orthorhombic Li2Mg14FeW7O39 [Imm2] by ML-HSE -> electronic dielectric constant 3.83
DyCo2Ba [Pmma], (001) surface by ML-RPBE -> adsorption energy of atomic nitrogen at the GGA-RPBE level -0.64 eV